Estimates, from a fitted model

# ML-estimated lattice parameter c [Å]; ML-estimated formation energy [eV/atom]
Al3TeC (P63/mmc) = 16.1 -0.31
LiBa2H3O (I4/mmm) = 13.7 -1.2
RbPBr6 (R-3) = 13.6 -0.78
NiH5PdC2SeI (P31c) = 9.3 -0.10
K5CS4Cl2O12 (P4/mnc) = 9.0 -1.7
GaBiSeCl4 (I-4) = 12.2 -1.1
rhombohedral pyrochlore Zn2La3Sb3O14 = 17.0 -2.5
Sr0.15Zn0.85H4N2 (I41/acd) = 13.2 -0.33
Li0.9Se0.1Sn4Rh (I4/mcm) = 11.6 -0.41
praseodymium copper germanide (PrCuGe) (P63/mmc) = 8.2 -0.70
PdScMn11 intermetallic (I4/mmm) = 5.5 -0.13
yttrium europium carbide (Y0.15Eu0.85C6) (P63/mmc) = 10.5 -0.14
Al0.9Hg0.1 (I4/mmm) = 4.92 -0.03
CeNiCd (P-62m) = 3.44 -0.36
GdCo9O4 (I4/mcm) = 7.3 -0.9
GdIn(BO3)2 (R-3) = 13.7 -2.9